{"formula": "Pd4Pt3Zn2", "sg": "C2/m, no. 12", "xc": "ML-r2SCAN", "absorption of a small sphere in water (700 to 1350 nm) [μm²/μm³]": 3.32}
{"formula": "Ba3Sr3Y2", "sg": "Immm, no. 71", "xc": "ML-r2SCAN", "absorption of a small sphere in water (700 to 1350 nm) [μm²/μm³]": 8.20}
{"formula": "Sr7Ca5Zr14Pt15", "sg": "P4/mmm, no. 123", "xc": "ML-r2SCAN", "absorption of a small sphere in water (700 to 1350 nm) [μm²/μm³]": 6.68}
{"formula": "LaNiRhSb2", "sg": "P4/nmm, no. 129", "xc": "ML-r2SCAN", "absorption of a small sphere in water (700 to 1350 nm) [μm²/μm³]": 7.13}